At the ML-r2SCAN+rVV10 level, the (100) surface of CuAu2AsSe4 (I-4) shows a surface energy per unit area of 0.34 J/m².
At the ML-r2SCAN+rVV10 level, the (0001) surface of CaYGaSnTe2 (R-3m) shows a surface energy per unit area of 0.16 J/m².
According to ML-r2SCAN, orthorhombic Hf$_{3}$Co (100) (Cmcm, orthorhombic) has a surface energy per unit area of 1.92 J/m².
At the ML-r2SCAN level, tetragonal KN$_{3}$ (101) (I4/mcm, tetragonal) shows a surface energy per unit area of 0.21 J/m².
At the ML-r2SCAN level, triclinic AgVF$_{6}$ (10$\bar{1}$) (P$\bar{1}$, triclinic) shows a surface energy per unit area of 0.15 J/m².
According to ML-r2SCAN, rhombohedral Ra$_{3}$MoO$_{6}$ (11$\bar{2}$0) (R3, rhombohedral) has a surface energy per unit area of 0.50 J/m².
At the ML-r2SCAN+rVV10 level, the (10-13) surface of ScSSn (P63mc) shows a surface energy per unit area of 0.75 J/m².
According to ML-r2SCAN, the (10-10) surface of LaRh6In4 (P-6m2) has a surface energy per unit area of 1.43 J/m².
According to ML-r2SCAN, tetragonal CaIr$_{2}$Sn$_{2}$ (105) (I4/mmm, tetragonal) has a surface energy per unit area of 1.03 J/m².
According to ML-r2SCAN, cubic ScMg$_{3}$ (110) (Pm$\bar{3}$m, cubic) has a surface energy per unit area of 1.06 J/m².
According to ML-r2SCAN, hexagonal MgPt$_{2}$ (10$\bar{1}$2) (P6$_{3}$/mmc, hexagonal) has a surface energy per unit area of 1.46 J/m².
According to ML-r2SCAN, monoclinic YAl$_{3}$O$_{6}$ (10$\bar{2}$) (P2$_{1}$/c, monoclinic) has a surface energy per unit area of 1.47 J/m².
According to ML-PBEsol, the (10-1) surface of Fe10Co6GeB3 (C2) has a surface energy per unit area of 2.79 J/m².
At the ML-r2SCAN+rVV10 level, the (101) surface of Ba5ThZr2Be4N10 (I422) shows a surface energy per unit area of 1.11 J/m².
According to ML-r2SCAN+rVV10, orthorhombic ZnTaNbO$_{6}$ (011) (P2$_{1}$2$_{1}$2, orthorhombic) has a surface energy per unit area of 1.30 J/m².
According to ML-r2SCAN, cubic SrPtBi (100) (F$\bar{4}$3m, cubic) has a surface energy per unit area of 0.62 J/m².
According to ML-r2SCAN+rVV10, monoclinic Zn$_{2}$MgIn$_{4}$Te$_{9}$ (12$\bar{1}$) (C2, monoclinic) has a surface energy per unit area of 0.49 J/m².
According to ML-PBEsol, the (11-21) surface of Pd2ScMg (P63/mmc) has a surface energy per unit area of 1.37 J/m².
At the ML-r2SCAN level, orthorhombic CaMgSi (101) (Pnma, orthorhombic) shows a surface energy per unit area of 0.91 J/m².
At the ML-r2SCAN level, cubic NaNd$_{3}$Ta$_{4}$O$_{12}$ (100) (Im$\bar{3}$, cubic) shows a surface energy per unit area of 1.23 J/m².
According to ML-r2SCAN, the (032) surface of CaGa2Se2 (Pccn) has a surface energy per unit area of 0.44 J/m².
According to ML-r2SCAN, the (105) surface of MnAl2NiHg4Pt (Imm2) has a surface energy per unit area of 0.72 J/m².
At the ML-r2SCAN level, cubic Au$_{7}$Ag (111) (Fm$\bar{3}$m, cubic) shows a surface energy per unit area of 0.88 J/m².
At the ML-r2SCAN level, tetragonal Tl$_{2}$TcClF$_{5}$ (211) (I4mm, tetragonal) shows a surface energy per unit area of 0.18 J/m².
At the ML-r2SCAN level, the (331) surface of Lu6Fe16Ge7 (Fm-3m) shows a surface energy per unit area of 1.74 J/m².
According to ML-r2SCAN, monoclinic VSbO$_{5}$ (21$\bar{1}$) (P2/c, monoclinic) has a surface energy per unit area of 0.69 J/m².
According to ML-r2SCAN, trigonal ScF$_{3}$ (01$\bar{1}$3) (P3$_{1}$21, trigonal) has a surface energy per unit area of 0.69 J/m².
According to ML-r2SCAN+rVV10, orthorhombic POHF$_{2}$ (102) (Pnma, orthorhombic) has a surface energy per unit area of 0.13 J/m².
According to ML-r2SCAN, rhombohedral SrGa$_{2}$Se$_{4}$ (11$\bar{2}$0) (R$\bar{3}$, rhombohedral) has a surface energy per unit area of 0.37 J/m².
At the ML-r2SCAN level, monoclinic La$_{2}$Ag$_{2}$Ga (100) (C2/m, monoclinic) shows a surface energy per unit area of 0.86 J/m².
At the ML-r2SCAN level, monoclinic C$_{12}$H$_{24}$HgI$_{2}$O$_{6}$ (101) (C2/m, monoclinic) shows a surface energy per unit area of 0.05 J/m².
At the ML-r2SCAN level, the (310) surface of NbV7 (Im-3m) shows a surface energy per unit area of 2.53 J/m².